Machine-learning estimates, not calculations

Within ML-estimated r2SCAN+rVV10, the Pt₂B(0001) [P6₃/mmc]/BaNbO₃(100) [Pm3̄m] interface is found to have a work of separation of 2.11 J/m^2.

Within ML-estimated r2SCAN+rVV10, P63/mmc Tc(0001) on Pm-3m YB6(110) is found to have a work of separation of 3.74 J/m^2.

Within ML-estimated r2SCAN+rVV10, the W₂C(101) [Pbcn]/SrF₂(111) [Fm3̄m] interface (remark: this method failed a lab check: work of separation) is found to have a work of separation of 0.95 J/m^2.

Within ML-estimated r2SCAN+rVV10, the NbSb₂(001) [C2/m]/Pd₇Se₂(001) [P2₁/c] interface is found to have a work of separation of 3.1 J/m^2.

the BiFeO₃(112̄0) [R3c]/AlTaO₄(010) [Pbcn] interface was studied in ML-estimated r2SCAN+rVV10, where its work of separation equals 1.79 J/m^2.

Y(0001) on Mo2C(111) (ζ-Fe2N structure) was studied in ML-estimated r2SCAN+rVV10 (remark: this method has passed no lab check, and failed one on pairs that react), where its work of separation equals 3.4 J/m^2.

P63mc AlN(11-20) on Immm Rb2PtS2(001) was studied in ML-estimated r2SCAN+rVV10, where its work of separation equals 0.43 J/m^2.

the Pt₂Ge(112̄1) [P6̄2m]/YPd₃(111) [Pm3̄m] interface was studied in ML-estimated r2SCAN+rVV10, where its work of separation equals 3.13 J/m^2.

Within ML-estimated r2SCAN+rVV10, the MoSi₂(001) [I4/mmm]/LiGa(111) [Fd3̄m] interface is found to have a work of separation of 1.76 J/m^2.

Within ML-estimated r2SCAN+rVV10, the Zr₅Ge₃(101̄0) [P6₃/mcm]/TiCoSb(110) [F4̄3m] interface (remark: this method failed a lab check: work of separation) is found to have a work of separation of 3.19 J/m^2.

the Ta₂Se(001) [P4/nmm]/Lu(101̄1) [P6₃/mmc] interface was studied in ML-estimated r2SCAN+rVV10, where its work of separation equals 1.84 J/m^2.

Within ML-estimated r2SCAN+rVV10, the Ta₅Si₃(101) [I4/mcm]/GaN(112̄0) [P6₃mc] interface (remark: this method failed a lab check: work of separation) is found to have a work of separation of 2.93 J/m^2.

Within ML-estimated r2SCAN+rVV10, the TiC(100) [Fm3̄m]/TiO(201) [C2/m] interface is found to have a work of separation of 3.04 J/m^2.

the CoAl(110) [Pm3̄m]/InP(111)B [F4̄3m] interface was studied in ML-estimated r2SCAN+rVV10 (remark: this method failed a lab check: work of separation), where its work of separation equals 2.31 J/m^2.

Within ML-estimated r2SCAN+rVV10, the Pt₂Si(101) [I4/mmm]/NdMg₂(110) [Fd3̄m] interface is found to have a work of separation of 3.01 J/m^2.

Within ML-estimated r2SCAN+rVV10, Im-3m W(100) on R-3m Y2C(10-14) is found to have a work of separation of 3.31 J/m^2.

the CoB(110) [Pnma]/PbS(100) [Fm3̄m] interface was studied in ML-estimated r2SCAN+rVV10 (remark: this method failed a lab check: work of separation), where its work of separation equals 1.73 J/m^2.

Pnma NiGe(001) on P-3m1 SrZn2As2(10-11) was studied in ML-estimated r2SCAN+rVV10 (remark: this method failed a lab check: work of separation), where its work of separation equals 1.13 J/m^2.

the Mg(101̄0) [P6₃/mmc]/Ir₃Si(001) [I4/mcm] interface was studied in ML-estimated r2SCAN+rVV10, where its work of separation equals 3.84 J/m^2.

the CrB₄(101) [Pnnm]/ZrPtGe(100) [Pnma] interface was studied in ML-estimated r2SCAN+rVV10, where its work of separation equals 4.23 J/m^2.

Pm-3m TmAu(111) on Fm-3m LaP(100) was studied in ML-estimated r2SCAN+rVV10 (remark: this method failed a lab check: work of separation), where its work of separation equals 1.66 J/m^2.

R32 Ni3Se2(10-11) on P6422 TaSi2(0001) was studied in ML-estimated r2SCAN+rVV10, where its work of separation equals 2.31 J/m^2.

Pm-3m ScPt3(110) on P63/mmc InSe(0001) was studied in ML-estimated r2SCAN+rVV10 (remark: this method failed a lab check: work of separation), where its work of separation equals 1.36 J/m^2.

the BeSiN₂(100) [Pna2₁]/TlAgTe(101) [Pnma] interface was studied in ML-estimated r2SCAN+rVV10, where its work of separation equals 1.04 J/m^2.

P4/mcc TaTe4(100) on Pnma SrCaGe(100) was studied in ML-estimated r2SCAN+rVV10 (remark: this method failed a lab check: work of separation), where its work of separation equals 1.46 J/m^2.

Within ML-estimated r2SCAN+rVV10, the Sr₃SiO(100) [Pnma]/NaCl(110) [Fm3̄m] interface is found to have a work of separation of 0.41 J/m^2.

P63/mmc Tc(10-11) on Pm-3m Cu3Au(111) was studied in ML-estimated r2SCAN+rVV10, where its work of separation equals 3.97 J/m^2.

the SnO₂(100) [P4₂/mnm]/PtO₂(110) [Pnnm] interface was studied in ML-estimated r2SCAN+rVV10, where its work of separation equals 0.96 J/m^2.

Pm-3m TiTc(110) on P6/mmm LaGa2(0001) was studied in ML-estimated r2SCAN+rVV10, where its work of separation equals 3.38 J/m^2.

Within ML-estimated r2SCAN+rVV10, Al(111)/OsB₂(210) (ruthenium diboride type) (remark: this method has passed no lab check, and failed one on pairs that react) is found to have a work of separation of 2.62 J/m^2.

Within ML-estimated r2SCAN+rVV10, the Bi₃Se₄(0001) [R3̄m]/NiS(112̄0) [R3m] interface is found to have a work of separation of 0.5 J/m^2.

Within ML-estimated r2SCAN+rVV10, the TaRu(101) [P4/mmm]/TiN(100) [Fm3̄m] interface is found to have a work of separation of 3.36 J/m^2.